Surrogate-model predictions

3C-SiC in F-43m, C on the Si site complexed with a Ge-on-Si substitution
functional: estimated hybrid DFT (HSE06)
binding energy (positive if they attract) (C_Si(0) + Ge_Si(0) → C_Si–Ge_Si(0)): 0.02 eV

Y2O3 in Ia-3, B migration by the interstitial mechanism, bixbyite, charge -1
functional: ML-DFT (r2SCAN)
migration barrier: 1.54 eV

wurtzite BeO, migration of the B interstitial, q = +1
functional: ML-DFT (r2SCAN)
migration barrier: 1.23 eV

monoclinic ZrO2 in P21/c, C-on-O substitution complexed with a K-on-Zr substitution
functional: ML-estimated hybrid DFT (HSE06)
binding energy (positive if they attract) (between neutral defects): 7.31 eV